{"formula": "In2NiS3", "sg": "P21/m", "xc": "ML-r2SCAN+rVV10", "imaginary dielectric function ε_2 (interband only) at 0.5 eV": 7.1}
{"formula": "CaYAg", "sg": "C2/m", "xc": "ML-r²SCAN", "imaginary dielectric function ε_2 (interband only) at 0.5 eV": 69}
{"formula": "Sc2RhGa3", "sg": "R-3m", "xc": "ML-r²SCAN", "imaginary dielectric function ε_2 (interband only) at 0.5 eV": 59}
{"formula": "LaPd5As3", "sg": "Cmcm", "xc": "ML-r²SCAN", "imaginary dielectric function ε_2 (interband only) at 0.5 eV": 63}
{"formula": "Gd4ZrCoC4", "sg": "P4/mbm", "xc": "ML-r²SCAN", "imaginary dielectric function ε_2 (interband only) at 0.5 eV": 23.5}
{"formula": "Al12Si", "sg": "Im-3", "xc": "ML-r²SCAN", "imaginary dielectric function ε_2 (interband only) at 0.5 eV": 246}
{"formula": "Au2GeBi", "sg": "Pmmn", "xc": "ML-r2SCAN+rVV10", "imaginary dielectric function ε_2 (interband only) at 0.5 eV": 91}
{"formula": "NbMg5Sr3", "sg": "Cmcm", "xc": "ML-r²SCAN", "imaginary dielectric function ε_2 (interband only) at 0.5 eV": 78}